Estimates from a network trained on simulations:

Task: estimate the ML-r2SCAN with HSE06 band edges result for Si on P's site in NaCd4P3 (R-3m) (in the growth that favours it most) (remark: further charges may be stable).
Answer: defect formation energy at mid-gap 1.00 eV

Task: estimate the ML-r2SCAN+rVV10 with HSE06 band edges result for Zn on Se's site in MgZnSe2 (P3m1) (in the growth that favours it most) (remark: further charges may be stable).
Answer: defect formation energy at mid-gap 2.48 eV

Task: estimate the ML-r2SCAN with HSE06 band edges result for substitutional P on the S site (PS) in MgZnSeS (P3m1, no. 156) (Δμ at the growth limit of lowest defect ΔHf) (remark: further charges may be stable).
Answer: defect formation energy at mid-gap 0.88 eV

Task: estimate the ML-r2SCAN with HSE06 band edges result for substitutional F on the S site (FS) in enargite (Cu₃AsS₄) (Δμ at the growth limit of lowest defect ΔHf) (remark: further charges may be stable).
Answer: defect formation energy at mid-gap 1.08 eV

Q: What does an ML model of the study of a defect (r2SCAN, against HSE06's band edges) give for substitutional Dy on the Sc site (DySc) in ScPS₄ (scandium thiophosphate) (Pnna, no. 52) (remark: further charges may be stable)?
A: The E_form (mid-gap Fermi level, growth conditions favoring the defect) is 0.22 eV.

Task: estimate the ML-r2SCAN+rVV10 with HSE06 band edges result for antisite Te on the Se sublattice (TeSe) in Li₂SnTeSe₂ (Cmc2₁, no. 36) (Δμ at the growth limit of lowest defect ΔHf) (remark: further charges may be stable).
Answer: defect formation energy at mid-gap 0.05 eV

Q: What does ML-r2SCAN with HSE06 band edges give for Mg on Sc's site in ScTaO4 (P2/c) (in the growth that favours it most) (remark: further charges may be stable)?
A: The defect formation energy at mid-gap is -0.24 eV.

Q: What does an ML model of the study of a defect (r2SCAN, against HSE06's band edges, with one trapped carrier's self-interaction removed) give for H at an interstitial site (Hᵢ) in rocksaline MgWN₂ (remark: further charges may be stable)?
A: The E_form (mid-gap Fermi level, growth conditions favoring the defect) is 3.47 eV.

Q: What does ML-r2SCAN with HSE06 band edges give for antisite In on the Ga sublattice (InGa) in ZnInGaO₄ (IGZO) (Cmcm, no. 63) (Δμ at the growth limit of lowest defect ΔHf) (remark: further charges may be stable)?
A: The defect formation energy at mid-gap is 0.63 eV.

Q: What does ML-r2SCAN with HSE06 band edges give for interstitial Zn in MgZnCd2S4 (P4212) (in the growth that favours it most) (remark: further charges may be stable)?
A: The defect formation energy at mid-gap is 1.00 eV.

Q: What does ML-r2SCAN+rVV10 with HSE06 band edges give for H at an interstitial site (Hᵢ) in In₃AlSb₄ (P4̄3m, no. 215) (Δμ at the growth limit of lowest defect ΔHf) (remark: further charges may be stable)?
A: The defect formation energy at mid-gap is 1.87 eV.

Task: estimate the ML model of the study of a defect (r2SCAN+rVV10, against HSE06's band edges) result for Pd on Mo's site in Mo2SiS6 (Aem2) (remark: further charges may be stable).
Answer: E_form (mid-gap Fermi level, growth conditions favoring the defect) 2.79 eV

Q: What does ML-r2SCAN with HSE06 band edges give for Ag-site Ho in SrAgP (P63/mmc) (under the most favorable growth conditions for the defect) (remark: further charges may be stable)?
A: The defect formation energy at mid-gap is 2.74 eV.

Q: What does ML-r2SCAN with HSE06 band edges give for substitutional Ti on the Hf site (TiHf) in HfO₂ (hafnium dioxide) (P2₁/c, no. 14) (Δμ at the growth limit of lowest defect ΔHf) (remark: further charges may be stable)?
A: The defect formation energy at mid-gap is 0.78 eV.

Q: What does ML-r2SCAN with HSE06 band edges give for substitutional Mg on the Li site (MgLi) in LiTa₃O₈ (C2/c, no. 15) (Δμ at the growth limit of lowest defect ΔHf) (remark: further charges may be stable)?
A: The defect formation energy at mid-gap is -1.71 eV.

Q: What does ML-r2SCAN with HSE06 band edges give for Mo at an interstitial site (Moᵢ) in Se (elemental selenium) (Fd3̄m, no. 227) (Δμ at the growth limit of lowest defect ΔHf) (remark: further charges may be stable)?
A: The defect formation energy at mid-gap is 3.37 eV.

Q: What does ML-r2SCAN with HSE06 band edges give for a Ge monovacancy (VGe) in GeO₂ (germanium oxide) (P3₂21, no. 154) (Δμ at the growth limit of lowest defect ΔHf) (remark: further charges may be stable)?
A: The defect formation energy at mid-gap is 6.71 eV.

Task: estimate the ML-r2SCAN with HSE06 band edges result for Ni on Sb's site in Y3Au3Sb4 (I-43d) (in the growth that favours it most) (remark: further charges may be stable).
Answer: defect formation energy at mid-gap 2.28 eV

Q: What does an ML model of the study of a defect (r2SCAN+rVV10, against HSE06's band edges) give for F at an interstitial site (Fᵢ) in SnTe (tin monotelluride) (P2₁3, no. 198) (remark: further charges may be stable)?
A: The E_form (mid-gap Fermi level, growth conditions favoring the defect) is 0.67 eV.

Q: What does ML-r2SCAN with HSE06 band edges give for substitutional W on the Sb site (WSb) in half-Heusler YNiSb (Δμ at the growth limit of lowest defect ΔHf) (remark: further charges may be stable)?
A: The defect formation energy at mid-gap is 3.16 eV.

Q: What does ML-r2SCAN with HSE06 band edges give for Ge on Ga's site in Li4Pr3GaWS7 (C2/c) (in the growth that favours it most) (remark: further charges may be stable)?
A: The defect formation energy at mid-gap is 0.68 eV.

Task: estimate the ML-r2SCAN with HSE06 band edges result for antisite F on the Li sublattice (FLi) in LiCeF₅ (I4₁/a, no. 88) (Δμ at the growth limit of lowest defect ΔHf) (remark: further charges may be stable).
Answer: defect formation energy at mid-gap 1.73 eV

Q: What does an ML model of the study of a defect (r2SCAN, against HSE06's band edges) give for substitutional N on the S site (NS) in Al₂CS (I4̄2d, no. 122) (remark: further charges may be stable)?
A: The E_form (mid-gap Fermi level, growth conditions favoring the defect) is 2.56 eV.

Task: estimate the ML model of the study of a defect (r2SCAN, against HSE06's band edges) result for substitutional Ge on the S site (GeS) in SiS₂ (silicon(IV) sulfide) (I4̄2d, no. 122) (remark: further charges may be stable).
Answer: E_form (mid-gap Fermi level, growth conditions favoring the defect) 1.98 eV

Q: What does ML-r2SCAN+rVV10 with HSE06 band edges give for interstitial B in MgCdTe2 (R3m) (in the growth that favours it most) (remark: further charges may be stable)?
A: The defect formation energy at mid-gap is 4.32 eV.

Task: estimate the ML model of the study of a defect (r2SCAN+rVV10, against HSE06's band edges, with one trapped carrier's self-interaction removed) result for substitutional Al on the Si site (AlSi) in Be₂SiS₂Br₄ (Ibam, no. 72) (remark: further charges may be stable).
Answer: E_form (mid-gap Fermi level, growth conditions favoring the defect) 0.45 eV

Q: What does ML-r2SCAN with HSE06 band edges give for substitutional K on the Ba site (KBa) in BaMgAsF (P4/nmm, no. 129) (Δμ at the growth limit of lowest defect ΔHf) (remark: further charges may be stable)?
A: The defect formation energy at mid-gap is 0.32 eV.

Q: What does ML-r2SCAN+rVV10 with HSE06 band edges give for antisite Ge on the Sn sublattice (GeSn) in Hf₂Sn₃Ge₃S₁₀ (P2₁, no. 4) (Δμ at the growth limit of lowest defect ΔHf) (remark: further charges may be stable)?
A: The defect formation energy at mid-gap is 0.07 eV.

Q: What does ML-r2SCAN+rVV10 with HSE06 band edges give for antisite Se on the Al sublattice (SeAl) in Al₂In₃GaCu₆Se₁₂ (I4̄, no. 82) (Δμ at the growth limit of lowest defect ΔHf) (remark: further charges may be stable)?
A: The defect formation energy at mid-gap is 1.74 eV.

Q: What does ML-r2SCAN with HSE06 band edges give for Ti on Hf's site in HfSiO4 (I41/amd) (in the growth that favours it most) (remark: further charges may be stable)?
A: The defect formation energy at mid-gap is 1.07 eV.

Q: What does ML-r2SCAN with HSE06 band edges give for a native O interstitial (Oᵢ) in La₂SiO₄ (Pc, no. 7) (Δμ at the growth limit of lowest defect ΔHf) (remark: further charges may be stable)?
A: The defect formation energy at mid-gap is 0.32 eV.

Q: What does ML-r2SCAN with HSE06 band edges give for a Ti monovacancy (VTi) in sillenite Bi₁₂TiO₂₀ (Δμ at the growth limit of lowest defect ΔHf) (remark: further charges may be stable)?
A: The defect formation energy at mid-gap is 1.73 eV.